Estimates from a network trained on simulations for known or invented materials

ML-r²SCAN with HSE06 band edges run on Pd2Ga on In2AsP(110) (remark: this method failed a lab check) finished: n-type SBH = -0.02 eV
ML-r²SCAN+U run on K10Na15V4Co6O25 (No. 2), calculated at 300 K finished: isotope-pure lattice thermal conductivity (LTC) = 1.06 W/(m K)
ML-r²SCAN+U run on TaZnO4 (No. 109), Ta and Zn on each other's sites, charge: 0 finished: swap energy ΔE_swap for two nearby atoms = 0.26 eV
an ML model of the study of adsorption in HSE06+D4 (starting from r²SCAN+rVV10's structures) run on PdTiCl6 (I212121), (001) surface finished: ΔE_ads(CO) at the HSE06-D4 level = -0.33 eV
ML-r2SCAN run on In5Ge3(0001) (No. 147) finished: F adsorption energy (r2SCAN) = -0.66 eV
ML-HSE06 on a learned potential's paths run on BiSbOS2 (No. 129), Bi_i diffusion, ion charge: 2, path: the easiest finished: migration energy barrier = 0.66 eV
ML-r2SCAN run on Mg5Pt2Zn5 (Cmcm), neutral Zn vacancy, Zn-rich finished: formation energy E_f = 0.76 eV
ML-HSE06+SOC run on interface of AlAs with In0.0625Al0.625Ga0.3125As0.6875Sb0.3125 (substrate: CdSe0.5Te0.5(001)) (remark: this method failed a lab check) finished: VBO (AlAs relative to In0.0625Al0.625Ga0.3125As0.6875Sb0.3125) = -0.34 eV
an ML model of the study of a defect (r²SCAN+rVV10, against HSE06's band edges) run on Ca12Si3GeO4 (No. 62), H_i (remark: further charges may be stable) finished: energy of formation of the defect with the Fermi energy at the gap centre, in the growth limit that favours it = 0.63 eV
ML-HSE06 run on lead(II) oxide (No. 129), vanadium on the Pb site (remark: further charges may be stable) finished: ε(+1/0) − Ev = 1.63 eV
ML-r²SCAN+rVV10 run on Y2Te3 (C2/m) finished: effective mass of electrons = 0.39 m0
ML-HSE06 with spin-orbit coupling where it matters, over all directions run on CuGaSi2Sb4 (I-4) finished: effective mass of electrons = 0.203 m0
an ML model of a dielectric-dependent hybrid+SOC run on interface of β-AlGaO3 with β-Ga2O3 (substrate: β-Al1.25Ga0.75O3(−201)) (remark: this method failed a lab check) finished: VBO (β-AlGaO3 relative to β-Ga2O3) = -0.22 eV
ML-r²SCAN+rVV10 with HSE06 band edges run on SrAs (10-10)/BaMg2Bi2 (0001) heterojunction finished: VBO (SrAs relative to BaMg2Bi2) = -0.44 eV
ML-r2SCAN run on ThZrFe4(311) (No. 216) finished: specific surface energy = 1.92 J/m2
ML-r²SCAN+rVV10 with HSE06 band edges run on monolayer ZrSe2 supported on CoSi2 (111) (remark: this method failed a lab check) finished: n-type SBH = 0.30 eV
ML-r2SCAN run on Zr60Ta19Co15B6 metallic glass (remark: a learned potential made the glass) finished: density = 8.51 g/cm³
ML-HSE06 run on silver indium sulfide (No. 122), Zr_In (remark: further charges may be stable) finished: ε(0/−1) − Ev = 1.80 eV
ML-r²SCAN+rVV10 run on Tl3SnS2 (No. 160) finished: estimated bandgap = 0.00 eV
ML-r²SCAN with HSE06 band edges run on Nb3Ge on AlGaN2(10-10) (remark: this method failed a lab check) finished: n-type SBH = 1.78 eV
ML-r2SCAN run on HoCoSi (Pnma), Si and Ho on each other's sites, charge: 0 finished: swap energy ΔE_swap for two nearby atoms = 4.09 eV
ML-r2SCAN run on Co80B3P4C13 metallic glass (remark: a learned potential made the glass) finished: per-atom formation energy = 0.16 eV atom⁻¹
ML-r²SCAN with hybrid band edges run on amorphous HfMgO3 on 3C-SiC (remark: a learned potential made the glass; this method failed a lab check) finished: conduction band discontinuity (HfMgO3 relative to 3C-SiC) = 2.81 eV
ML-r²SCAN+rVV10 run on BaSrTi2O6 (110) [perovskite (100)]/zinc-blende BN (100) interface, coincidence cell 2 (remark: this method failed a lab check) finished: W_sep = 2.91 J/m2
ML-r²SCANh run on ZrPb7O16 (No. 71) finished: ΔEf = -1.27 eV atom⁻¹
ML-r²SCAN+rVV10 with HSE06 band edges run on Zr3GeO8 (001) contacted by V3Sb (100) (remark: this method failed a lab check) finished: n-type SBH = 1.44 eV
ML-r²SCAN+rVV10 with HSE06 band edges run on ZrGeTe4 (010)/CuGaSe2 (110) heterojunction finished: VBO (ZrGeTe4 relative to CuGaSe2) = 0.44 eV
ML-r²SCAN+rVV10 run on a-Pb36Si14Sb50 (remark: a learned potential made the glass) finished: density = 6.92 g/cm³
ML-r²SCAN+U run on Sn2InWO6 (C2/m) finished: effective mass of electrons = 1.04 m0
ML-HSE06+SOC run on interface of AlAs1−xSbx (x = 0.5625) with In0.8125Al0.1875As0.125P0.875 (substrate: InP(110)) (remark: this method failed a lab check) finished: CBO (In0.8125Al0.1875As0.125P0.875 relative to AlAs0.4375Sb0.5625) = -0.41 eV
ML-r2SCAN run on Ag2BeSnSe4 (No. 82) finished: high-frequency dielectric constant ε∞ (r2SCAN) = 8.2
ML-r²SCAN on a learned potential's paths run on Th4Nb4GaGe2C6N (No. 139), C_i diffusion, path: the easiest finished: migration energy barrier = 0.95 eV